ML-r2SCAN meta-GGA predicts that a-Sc$_2$O$_3$-SiO$_2$ (47.1 mol% Sc$_2$O$_3$, balance SiO$_2$) (remark: a learned potential made the glass) has an ε$_s$ of 12.

ML-r2SCAN meta-GGA predicts that amorphous Bi55Si39N6 oxynitride with 35% N (remark: a learned potential made the glass) has an ε$_s$ of 19.